VGa7Mo7Pd14 in C2/m, no. 12 | ML-DFT-r2SCAN | formation energy: -0.31 eV/atom